The numbers that follow are not calculations or measurements: all are machine-learned estimates of what the specified method would give. Some random noise has been added.

Entry for a single Te atom replacing Si at the interface of SiGe3(001) with an overlayer of amorphous SiO2 (remark: an idealized interface; a learned potential made the glass): ML-predicted r2SCAN bulk-to-interface transfer energy (dopant energy at the best interface site minus that in the semiconductor) = -1.1 eV.
The ML-predicted r2SCAN result for the interfacial segregation energy of vanadium at an interstitial site at an interface site in the ScB12/Si(001) stack (remark: an idealized interface) is -2.8 eV.
For the energy of segregation (dopant at the optimal interface site minus dopant in the semiconductor) of interstitial Nb at the interface between Ba and SiGe(110) (remark: an idealized interface), ML-predicted r2SCAN yields -1.2 eV.
In the ML-predicted r2SCAN description of the Ti interstitial at the Si(001) face beneath a layer of Y5Ge3 (Mn5Si3 type) (remark: an idealized interface), the segregation energy per atom (most stable interface position minus a position inside the semiconductor) is -1.02 eV.
